Estimated by a model fitted to DFT

ML-predicted HSE06 gives the S_O substitutional defect in the first coordination shell of S occupying one O site in alpha-Al2O3 a stabilization energy of the pair in S_O(+1) + S_O(+2) → S_O–S_O(+3) of 1.13 eV.
ML-estimated r2SCAN predicts that the interstitial Mo atom [+4] in InP (space group F-43m) (zinc-blende) has a kinetic barrier to long-range diffusion of 1.9 eV.
ML-predicted HSE06 predicts that Co on interstitial sites in the +1 charge state in ZnS (space group F-43m) (zinc-blende) has a migration enthalpy of 0.63 eV.
ML-predicted HSE06 predicts that Ca on Hf's site next to Li on Hf's site in monoclinic HfO2 (space group P21/c) has a binding energy of the -2 complex of 1.07 eV.
estimated r2SCAN gives interstitial Pd [+2] in YF3 (space group Pnma) (orthorhombic) a hopping barrier for long-range diffusion of 1.85 eV.
surrogate HSE06 gives the Lu_Si-Mn_i complex in sinoite (Si2N2O) a complex binding energy for total charge -2 of -0.17 eV.
ML-estimated r2SCAN predicts that La on Zn moving with a neighbouring V_Zn carrying total charge -1 in ZnTe (zinc-blende) has a migration barrier of 1.62 eV.
estimated r2SCAN predicts that Nb interstitial, q = 0 in SiO2 (space group P3221) (α-quartz) has a long-range migration barrier of 0.92 eV.